Formula & Space group & Theory & Remark & top zone-centre optical mode [cm^-1] \\
\hline
SrCu4O3 & C2/m & ML-r²SCAN0 & without LO-TO splitting & 663 \\